Rough figures, taken from calculations and perturbed at random

approximate HSE06 run on baddeleyite-type hafnium(IV) oxide, Mg–Sc defect pair (Mg_Hf–Sc_Hf) (remark: the host may rearrange around Mg_Hf–Sc_Hf(+1)) finished: E(0/+) - E_VBM = 0.26 eV